Estimates, from a fitted model

For each compound: ML-estimated forbidden gap [eV]; ML-estimated Young modulus [GPa]; ML-estimated Debye temperature [K]; ML-estimated formation enthalpy [eV/atom]
Pr₂BeO₄ 4.83, 170, 428, -3.55
Ga0.77In0.23N [P63mc] 2.53, 230, 548, -0.55
Te₁₀Ge₆Pb 0.62, 32, 156, -0.17
Cs4Ru2Br10O 0.95, 15, 110, -1.27
Cs2SnBr3.47Cl2.53 [Fm-3m] 3.54, 14, 119, -1.62
NaTm6Sn7SbO26 4.65, 210, 479, -2.73
Rb3Sr3SnI11 2.88, 17, 114, -1.57
Ho₉Cr₃HgCl₉O₁₉ 2.46, 80, 288, -2.85
CuSbPbS₀.₇Se₂.₃ 0.93, 42, 180, -0.35
Fe4CCl6O 3.05, 34, 224, -0.98
NaInSSe0.96Te0.04 [R-3m] 2.60, 60, 248, -1.01
Ga₂InSb₃ 0.47, 70, 242, -0.18
Mg₂Al₆Cd₂Te₁₁S₂ 2.55, 45, 203, -0.76
NaAl0.05Ga0.95Ge2O6 5.11, 140, 503, -2.11
In₂SiS₃ 2.09, 26, 184, -0.62
FeLi₀.₀₄Ag₀.₉₆O₂ 1.86, 100, 334, -1.18